crystal & space group & functional & DOS(EF) [per eV per atom] \\
\hline
Cu5Er4P7 & I222 & ML-r²SCAN & 0.090 \\
La6Co3Si12NiPd2 & P4/nmm & ML-r²SCAN & 0.491 \\
Sc9As2PHC2 & Cmcm & ML-r²SCAN & 0.604 \\
Ni6CaP6 & Immm & ML-r²SCAN & 0.458 \\